Estimates from a network trained on simulations (not first-principles results)

1. Cm AlGa3N4(010) [wurtzite (11-20)] on Cmcm MgTi2O5(001): ML-r2SCAN+rVV10 with HSE06 band edges valence band offset (AlGa$_{3}$N$_{4}$ relative to MgTi$_{2}$O$_{5}$) 1.88 eV
2. Y7Sn16BiF56 [P-1], (12-1) surface: ML-r2SCAN+rVV10 surface formation energy 0.38 J/m2
3. SrZnGe$_{3}$ [I4mm]: ML-r2SCAN bulk modulus B 62 GPa
4. GeTe(11-20) (R3m)/TiNiSn(110) (F-43m) junction: ML-r2SCAN+rVV10 (remark: this method failed a lab check) ideal work of separation 2.19 J/m2